Surrogate-model predictions

{"compound": "AlB2-type YbSi2(10-11) covered by hexagonal TaS2(0001)", "method": "estimated r²SCAN+rVV10", "ideal work of separation (W_sep) [J/m²]": 1.1}
{"compound": "R-3m Bi(0001) on P-3m1 CaMg2Bi2(0001)", "method": "estimated r²SCAN+rVV10", "remark": "this method failed a lab check: work of separation", "ideal work of separation (W_sep) [J/m²]": 0.6}
{"compound": "half-Heusler LiZnN(100) covered by cubic V3Sb(100)", "method": "estimated r²SCAN+rVV10", "remark": "this method failed a lab check: work of separation", "ideal work of separation (W_sep) [J/m²]": 2.9}
{"compound": "cubic HoTe(100) covered by hexagonal AuSn(0001)", "method": "estimated r²SCAN+rVV10", "ideal work of separation (W_sep) [J/m²]": 1.6}
{"compound": "tetragonal Ba2CaWO6(110) covered by tetragonal BaNb4O6(001)", "method": "estimated r²SCAN+rVV10", "remark": "this method failed a lab check: work of separation", "ideal work of separation (W_sep) [J/m²]": 2.7}
{"compound": "body-centered tetragonal In(101) covered by cubic Fe(100)", "method": "estimated r²SCAN+rVV10", "ideal work of separation (W_sep) [J/m²]": 2.7}
{"compound": "cubic BaO(100) covered by ε-GaSe(0001)", "method": "estimated r²SCAN+rVV10", "ideal work of separation (W_sep) [J/m²]": 0.3}
{"compound": "Pmmn Cu3Al(100) on Fm-3m Fe3Si(110)", "method": "estimated r²SCAN+rVV10", "ideal work of separation (W_sep) [J/m²]": 3.3}
{"compound": "Fm-3m LuS(100) on Fm-3m MgO(100)", "method": "estimated r²SCAN+rVV10", "remark": "this method failed a lab check: work of separation", "ideal work of separation (W_sep) [J/m²]": 0.4}
{"compound": "I4/mmm OsAl2(001) on Pn-3m SiC2N4(100)", "method": "estimated r²SCAN+rVV10", "ideal work of separation (W_sep) [J/m²]": 1.7}
{"compound": "trigonal BaMg2Sb2(0001) covered by rhombohedral RbErS2(0001)", "method": "estimated r²SCAN+rVV10", "ideal work of separation (W_sep) [J/m²]": 0.2}
{"compound": "tetragonal Hf3Ge2(111) covered by orthorhombic CaTi2O4(010)", "method": "estimated r²SCAN+rVV10", "ideal work of separation (W_sep) [J/m²]": 2.3}